# Surrogate-model predictions for real and hypothetical materials

| formula | space group | functional | free-carrier plasma frequency [eV] |
|---|---|---|---|
| CoRhSi2Zr | No. 119 | ML-r2SCAN meta-GGA | 4.32 |